Approximate values from a learned model for real and hypothetical materials (not simulated directly).

With ML-r2SCAN+rVV10, we obtain for tetragonal LiMo2O6Pb2 (P4/nmm, No. 129) an absolute DOS spin polarization at E_F of 1.7 %.

Calculations on ZrGa on β-Ga2O3(001) with ML-r2SCAN with HSE06 band edges (remark: this method failed a lab check) yield a Schottky barrier height for holes of 4.22 eV.

Calculations on tetragonal Ag2InS4Y (I-4, No. 82) with ML-r2SCAN meta-GGA yield a (k_t²)_max of 1.55 %.

Calculations on Ta6MoPd (I4/mmm) with ML-r2SCAN meta-GGA yield a predicted SOC-corrected band gap of 0.00 eV.

Calculations on the F_S defect in trigonal S (P3121, No. 152) with ML-HSE06 hybrid DFT (remark: further charges may be stable) yield a (+1/0) thermodynamic transition level below the conduction band edge of 2.24 eV.

Calculations on orthorhombic AgCl5K2Sr (Cmc21, No. 36) with ML-r2SCAN+rVV10 yield a phonon contribution to the Helmholtz free energy (T = 600 K) of -207 meV/atom.

With ML-r2SCAN shifted to the HSE06 gap, we obtain for hexagonal CaO4Zn3 (P63/mmc, No. 194) an ideal solar conversion efficiency of a 0.5 micron thick PV cell without phonon-assisted absorption of 6.5 %.

With ML-r2SCAN meta-GGA, we obtain for monoclinic Hf8NiSn2 (C2/m, No. 12) an atomization energy per atom with SOC of 5.60 eV per atom.

With ML-r2SCAN meta-GGA, we obtain for SrPrGa9Cu5Ru2 (R-3) a specific heat capacity at constant volume c_V (T = 298 K) of 0.309 J g⁻¹ K⁻¹.

With ML-r2SCAN + SOC, we obtain for AlGa4Ag8B3O16 (C2/c) a valence-band spin-splitting coefficient α of 0.0000 eV Å.

With ML-r2SCAN meta-GGA, we obtain for tetragonal O8PbSrW2 (I-4, No. 82) a hole DOS effective mass of 5.0 mₑ.

Calculations on the (010) face of orthorhombic As4Ra3 (Fdd2, No. 43) with ML-r2SCAN+rVV10 yield an E − E_VBM of occupied surface states of 0.167 eV.

Calculations on B0.91Al0.09O0.1N0.93 glass with ML-r2SCAN+rVV10 (remark: a learned potential made the glass) yield an average distance between bonded atoms of 1.548 Å.

Calculations on tetragonal EuGa2Ni2 (P4/nmm, No. 129) with ML-r2SCAN meta-GGA yield a sound velocity v_T (shear mode) of 1.86 km s⁻¹.

Calculations on tetragonal AgAuBa4 (P4/mmm, No. 123) with ML-r2SCAN meta-GGA yield a free-carrier plasma energy without interband screening of 3.03 eV.

With ML-r2SCAN meta-GGA, we obtain for Ca5ZnN4 (Pbcm) an E_g (r2SCAN, no SOC) of 1.39 eV.